According to ML-r²SCAN, tetragonal RuMgSi in I4mm, #107 has a plasma energy of 1.12 eV.
According to ML-r²SCAN, a Ti3Pt5/Ga2AsSb(110) Schottky junction has an interfacial energy of 0.70 J/m^2.
At the ML-HSE06 level, Si substituting for Sr in cubic strontium nitrate in Pa-3, #205 (remark: further charges may be stable) shows an ε(0/−) − Ev of 5.23 eV.
According to ML-PBEsol, CaZrSb in P4/nmm has a predicted bandgap energy of 0.00 eV.
At the ML-r2SCAN+rVV10 level, a-Si0.22C0.42N0.26H0.1 (3.127 g/cc) (remark: a learned potential made the glass) shows a formation energy per atom of -0.14 eV per atom.
According to ML-r2SCAN+rVV10, rhombohedral Ba3Si2Po6 in R-3c, #167 (temperature: 300) has an isotopically pure average lattice thermal conductivity at 300 K (r2SCAN, BTE) of 0.38 W/m·K.
According to an ML model of the study of adsorption in HSE06+D4 (starting from r2SCAN's structures), the (331) cubic Sn3P4 surface in P-43m, #215 has an O adsorption energy (HSE06+D4) of 0.31 eV.
At the ML-r²SCAN level, orthorhombic Ba8Sb4O17 in C222, #21 shows a G-modulus of 42.8 GPa.
At the ML-r2SCAN+U level, triclinic NiBiCaO5 in P-1, #2 shows a mh* of 4.4 mₑ.
According to ML-r²SCAN, LaTa12InBi2Pd8 in Cm has a G-modulus of 41.2 GPa.
At the ML-RPBE level, the (010) orthorhombic AlBi3O6 surface in Cmc21, #36 shows a RPBE Ead(OH) of 1.47 eV.
According to ML-r²SCAN, SiO2/HfO2 (amorphous, oxide dipole layer with Nd/V = 50/50) (remark: a learned potential made the glass; this method failed a lab check; the HfO2 is largely crystalline) has a Vth change of -0.335 V.
According to ML-r²SCAN, tetragonal Zn2YScAs2O2 in P4mm, #99 (remark: without LO-TO splitting) has a highest optical phonon frequency at Γ of 515 1/cm.
At the ML-r2SCAN with HSE06 band edges level, a Nb3Ge/4H-SiC(0001) Schottky junction (remark: this method failed a lab check) shows an n-type Schottky barrier of 0.95 eV.
According to ML-r2SCAN+U, cubic barium magnesium tungstate in Fm-3m, #225 has an optical permittivity ε_opt of 4.22.
According to an ML model of a dielectric-dependent hybrid with spin–orbit coupling, SrZr0.75Hf0.25O3/PbZr0.75Ti0.25O3 on Ca0.5Pb0.5HfO3(001) (remark: this method failed a lab check) has a valence band offset (first layer relative to the second layer) of -1.38 eV.
According to ML-r2SCAN+U, the (22-1) monoclinic MoBa2O4 surface in C2/c, #15 has a surface energy of 0.81 J/m^2.
At the ML-r2SCAN+rVV10 level, the (001) orthorhombic magnesium telluromolybdate surface in P21212, #18 (from the bulk band edges) shows an ionisation energy of 8.20 eV.
At the ML-HSE06 with spin–orbit coupling level, In0.5625Ga0.4375As/Zn0.4375Cd0.3125Mg0.25Se on InP(001) (remark: this method failed a lab check) shows a conduction band offset (second layer relative to the first layer) of 0.50 eV.
According to ML-r2SCAN+U+rVV10, monoclinic IrLiBr4 in C2/c, #15 has an electron effective mass of 2.03 mₑ.
According to ML-r²SCAN, amorphous Sc2O3/Ta2O5-doped SiO2 (14.2 mol% Sc2O3 and 4.1 mol% Ta2O5) (remark: a learned potential made the glass) has a predicted Eg (with band tails) of 4.23 eV.
According to ML-r²SCAN, the (010) surface of ScCo in Cmcm has a workfunction of 3.37 eV.
According to ML-r²SCAN, the (001) triclinic RhPdIr4Fe3 surface in P-1, #2 has a workfunction of 4.83 eV.
At the ML-r2SCAN+rVV10 level, a-As62Se23Ge15 (remark: a learned potential made the glass) shows a formation energy per atom of 0.04 eV per atom.
According to ML-r2SCAN+rVV10, bilayer MnTe (remark: this method failed a lab check) has an interfacial work of separation of 0.318 J/m^2.
At the ML-r2SCAN+rVV10 with HSE06 band edges level, P-AuBr(001) covered by tetragonal Nb5Si3(110) (remark: this method failed a lab check) shows an n-type Schottky barrier of 1.84 eV.
According to ML-r²SCAN, monoclinic Al2SiSnN4O17 in Cm, #8 has a bulk modulus K of 39.4 GPa.
At the ML-r²SCAN level, the (100) orthorhombic Sn2Ra5As6 surface in Pbam, #55 shows an ionisation energy of 2.57 eV.
At the ML-r²SCAN level, a-In2O3-SiO2 (34.7 mol% SiO2, balance In2O3) (remark: a learned potential made the glass) shows a formation energy per atom of -2.21 eV per atom.
According to ML-r2SCAN+rVV10 with HSE06 band edges, orthorhombic CaZrO3(010) covered by cubic ScAs(100) (remark: this method failed a lab check) has an n-type Schottky barrier of 1.63 eV.
According to ML-HSE06, monazite-type neodymium vanadate has a formation energy per atom of -3.11 eV per atom.
According to ML-r2SCAN+rVV10, amorphous Si53Sc40Zr7 oxynitride with 22% N (remark: a learned potential made the glass) has a Young's modulus of 117 GPa.